Estimates from a network trained on simulations for materials that may not exist (not first-principles results).

| crystal | functional | remark | W_sep [J/m^2] |
|---|---|---|---|
| Tl(0001) deposited on O-terminated PtCoO2(01−11) (delafossite type) | ML-r2SCAN+rVV10 | this method failed a lab check | 1.58 |
| Cu3Au(111) deposited on Cu2O(111) (cuprite type) | ML-r2SCAN+rVV10 | this method failed a lab check | 1.91 |
| Li(110) deposited on V2O5(001) (shcherbinaite type) | ML-r2SCAN+rVV10 | this method failed a lab check | 3.49 |
| Cu3Au(111) deposited on BaO-terminated BaZrO3(001) (cubic perovskite type) | ML-r2SCAN+rVV10 | this method failed a lab check | 0.81 |
| Re(0001) deposited on V-terminated SrVO3(001) (cubic perovskite type) | ML-r2SCAN+rVV10 | this method failed a lab check | 2.50 |
| Al3Sc(111) on Ti-ended Ti2SC(0001) (211 MAX structure) | ML-r2SCAN+rVV10 | this method failed a lab check | 3.55 |
| Au(111) on AlN(10−10) (wurtzite structure) | ML-r2SCAN+rVV10 | this method failed a lab check | 1.82 |
| Ce(111) deposited on ZrO2(001) (baddeleyite structure) | ML-r2SCAN+rVV10 | this method failed a lab check | 2.09 |